These calculated values have been blurred a little, so none is exact

At the approximate HSE level, the F(i)–Ti(Hf) center in monoclinic hafnium oxide (remark: Ti_Hf–F_i can rearrange into a lower defect; F_i can rearrange into a lower defect) shows a binding energy Eb (Ti(Hf)¹⁻ + F(i)¹⁻ ⇌ (Ti(Hf)-F(i))²⁻, positive means attraction) of -0.04 eV.
According to approximate HSE, the Ge(Si)–Ga(Si) center in low quartz (silica) has a binding energy Eb (Ga(Si)¹⁺ + Ge(Si)⁰ ⇌ (Ga(Si)-Ge(Si))¹⁺, positive means attraction) of 0.08 eV.